Values estimated by a neural network for real and hypothetical materials (not simulated directly).

[ML-r2SCAN meta-GGA] CdNi₃As₄O₁₄ [#4], neutral missing O atom, O-rich: defect formation energy = 2.12 eV
[ML-r2SCAN meta-GGA] Zr2MnB6 [Pbam], neutral Mn vacancy, Mn-rich: defect formation energy = 2.28 eV
[ML-r2SCAN meta-GGA] MnIn3 [Pm-3m], neutral In vacancy, In-rich: defect formation energy = 0.32 eV
[ML-r2SCAN meta-GGA] InSbBiO3N [P3], neutral N vacancy, N-rich: defect formation energy = 2.84 eV
[ML-r2SCAN meta-GGA] Sr2RuO4 [P21/c], neutral Ru vacancy, Ru-rich: defect formation energy = 1.95 eV
[ML-r2SCAN meta-GGA] intermetallic Tm₂Ru₂Sn [#127], neutral missing Tm atom, Tm-rich: defect formation energy = 3.59 eV
[ML-r2SCAN meta-GGA] intermetallic Ba₂Ag₄In₃Sn [#115], neutral missing Ag atom, Ag-rich: defect formation energy = 0.53 eV
[ML-r2SCAN meta-GGA] V7Si5Ge4Rh17 [I4/mmm], neutral Rh vacancy, Rh-rich: defect formation energy = 1.19 eV
[ML-r2SCAN meta-GGA] intermetallic SrIr₂Al₅ [#71], neutral missing Ir atom, Ir-rich: defect formation energy = 3.11 eV
[ML-r2SCAN meta-GGA] RuAs₁₂O₂₀ [#197], neutral missing O atom, O-rich: defect formation energy = 2.42 eV
[ML-r2SCANh] Li₄Mg₃V₃O₁₂F [#218], neutral missing O atom, O-rich: defect formation energy = 5.65 eV
[ML-r2SCAN meta-GGA] Sr₃C₂N₂ [#11], neutral missing N atom, N-rich: defect formation energy = 2.89 eV
[ML-r2SCAN meta-GGA] SrLaAl₃O₇ (strontium lanthanum aluminum oxide) [#35], neutral missing La atom, La-rich: defect formation energy = 14.80 eV
[ML-r2SCAN meta-GGA] Ag₃PtO₆ (silver platinum oxide) [#2], neutral missing Ag atom, Ag-rich: defect formation energy = 2.10 eV
[ML-r2SCAN meta-GGA] LaBiO₂ (lanthanum bismuth oxide) [#2], neutral missing Bi atom, Bi-rich: defect formation energy = 0.66 eV
[ML-r2SCAN meta-GGA] Cs₃Rb₃Ge₂ (cesium rubidium germanide) [#217], neutral missing Cs atom, Cs-rich: defect formation energy = 0.68 eV
[ML-r2SCAN meta-GGA] LaYAu₅F₅ (lanthanum yttrium gold fluoride) [#191], neutral missing La atom, La-rich: defect formation energy = 8.77 eV
[ML-r2SCAN meta-GGA] Bi2PdB8N8 [R-3m], neutral B vacancy, B-rich: defect formation energy = 5.85 eV
[ML-r2SCAN+rVV10] Al₅In₈Sb₁₃ (aluminum indium antimonide) [#148], neutral missing Sb atom, Sb-rich: defect formation energy = 2.53 eV
[ML-r2SCAN meta-GGA] intermetallic Sm₆Cu₂Pt [#71], neutral missing Pt atom, Pt-rich: defect formation energy = 3.32 eV
[ML-r2SCAN meta-GGA] SrGa₂O₄ (strontium gallate) [#62], neutral missing Ga atom, Ga-rich: defect formation energy = 8.83 eV
[ML-r2SCAN meta-GGA] intermetallic La₂Mn₃Al [#166], neutral missing Al atom, Al-rich: defect formation energy = 2.14 eV
[ML-r2SCAN meta-GGA] Zr₂SnN₄ (zirconium tin nitride) [#74], neutral missing N atom, N-rich: defect formation energy = 1.99 eV
[ML-r2SCAN+rVV10] NaGaS₂ (sodium gallium sulfide) [#122], neutral missing S atom, S-rich: defect formation energy = 3.03 eV
[ML-r2SCAN meta-GGA] CsAgS (cesium silver sulfide) [#62], neutral missing Ag atom, Ag-rich: defect formation energy = 1.25 eV
[ML-r2SCAN meta-GGA] Ac₂W₃O₁₂ (actinium tungsten oxide) [#82], neutral missing O atom, O-rich: defect formation energy = 5.34 eV
[ML-r2SCAN+rVV10] BiSb₃F₂₀ [#5], neutral missing Bi atom, Bi-rich: defect formation energy = 12.82 eV
[ML-r2SCAN meta-GGA] LuMgSe2 [R-3m], neutral Se vacancy, Se-rich: defect formation energy = 4.19 eV
[ML-r2SCAN+rVV10] Sr₂AlGaO₅ (strontium aluminum gallium oxide) [#46], neutral missing O atom, O-rich: defect formation energy = 4.91 eV
[ML-r2SCAN+rVV10] Be₂Si₃As₂Te [#115], neutral missing Si atom, Si-rich: defect formation energy = 2.50 eV
[ML-r2SCAN meta-GGA] Sr₂CaReO₆ (strontium calcium rhenium oxide) [#14], neutral missing Re atom, Re-rich: defect formation energy = 4.78 eV
[ML-r2SCAN meta-GGA] BIr₃ [#194], neutral missing B atom, B-rich: defect formation energy = 0.52 eV